Estimated by a model fitted to DFT

| Crystal | System | Theory | Binding energy of the pair in charge state -1 [eV] |
|---|---|---|---|
| wurtzite ZnO | Zn monovacancy and Mn on the Zn sublattice on neighbouring sites | surrogate HSE06 | 1.03 |